However they are worded, all statements below give machine-learned estimates of the named method's results, not calculations or measurements. Some random noise has been added.

Surrogate HSE06 predicts the complex binding energy (positive means attraction) for neutral pair from neutral constituents for Nb on Ge's site next to interstitial Zr in diamond-cubic Ge (Fd-3m) to be about 1.8 eV.
The value we adopt for the surrogate r2SCAN segregation energy (negative when the best interface site is more stable than a site inside the semiconductor) of Nb at an interstitial site at the interface that Si(001) forms with a-Sc0.6La0.4O1.5 (remark: an idealized interface; a learned potential made the glass) is about 0.2 eV.
Property: attachment energy (one extra neutral interstitial joining a neutral cluster, positive if bound); system: an extra Ni atom between lattice sites bound to a monovacancy with one B substituted in its first shell in diamond-cubic germanium; surrogate HSE06 value: 3.22 eV.
Applied to B on Ti's site next to interstitial vanadium in rutile TiO2 (P42/mnm), surrogate HSE06 gives the complex binding energy for neutral pair from neutral constituents (energy released on pairing) as about 4.4 eV.
This section concerns In on the Ge sublattice where Cu (fcc) meets Ge(110) (remark: an idealized interface), whose bulk-to-interface segregation energy in surrogate r2SCAN is about -0.2 eV.
Q: What is the surrogate r2SCAN dopant segregation energy (best interface site relative to the semiconductor interior, negative if the interface is preferred) for an extra vanadium atom between lattice sites at an interface site in the BaGe6 (relaxed from COD 4341768)/Si(001) stack (remark: an idealized interface)? A: -1.3 eV.
The pair binding energy for neutral pair from neutral constituents (isolated defects minus complex) obtained with surrogate HSE06 for the silver-cobalt pair (Ag_i–Co_i) in tetragonal SrTiO3 is 0.7 eV.
Based on surrogate HSE06, the binding energy (positive if they attract) (between neutral defects) for a Te_C-Hfᵢ pair in 3C-SiC (F4̄3m, No. 216) is estimated at -0.63 eV.
Turning to the Ge_Si substitutional defect at the plane of contact between a-Y0.8Al0.2O1.5 and Si(001) (remark: an idealized interface; a learned potential made the glass), the surrogate r2SCAN best-site segregation energy amounts to -0.2 eV.
For the interface between Ni(111) and Al2O3(100) (β-gallia structure) containing C at a dose of 2.0e14 cm^-2 (remark: this method failed a lab check: a work of adhesion's change between two substrates), the work of separation (relaxed, with the impurity staying on whichever surface gives the lower energy) expected from surrogate r2SCAN+rVV10 is 0.5 J/m2.
The table lists the surrogate r2SCAN segregation energy (best interface site versus semiconductor bulk, negative values favour pile-up) for the Zn interstitial at the interface between a-Hf0.6Mg0.4O1.6 and Si(001) (remark: an idealized interface; a learned potential made the glass) as -1.7 eV.
The surrogate r2SCAN data give the impurity-modified work of separation for the Pd(111)/Al-terminated LiAlO2(101) (γ-LiAlO2 type) stack with O at a dose of 1.2e15 cm^-2 between the layers (remark: not checked against measurements) as 0.7 J/m2.
When a cobalt interstitial paired with a phosphorus atom occupying a silicon lattice site in zinc blende Si0.5Ge0.5 (F-43m, modeled as an ordered alloy) is treated with surrogate HSE06, the binding energy of the complex (neutral pair from neutral constituents, positive means attraction) is about 0.74 eV.
For Os(0001) in contact with W-terminated WC(0001) (tungsten carbide type) across an interface containing 8.0e14 atoms/cm² of H (remark: not checked against measurements), surrogate r2SCAN gives the relaxed separation work as 4.0 J/m2.
With the surrogate HSE06 functional, the stepwise interstitial binding energy for an extra O atom between lattice sites held at the vacancy-dopant cluster InV in diamond cubic Si (Fd-3m) (remark: all defects neutral) works out to 2.23 eV.
The short answer is that the surrogate r2SCAN interfacial work of separation for a layer of Nb(110) on a substrate of GaN(10-10) (wurtzite type) with 12.9 atoms/nm² of C sandwiched between them (remark: not checked against measurements) is about 1.41 J/m2.
For Au on Ge's site next to interstitial Co in zinc-blende SiGe (F-43m, an ordered alloy), the surrogate HSE06 binding energy (positive if they attract) (between neutral defects) is 1.3 eV.
Using surrogate HSE06, we find that the E_b (neutral pair from neutral constituents, isolated defects minus complex) for a H-for-As substitution next to interstitial C in zinc-blende GaAs (F-43m) is 3.95 eV.
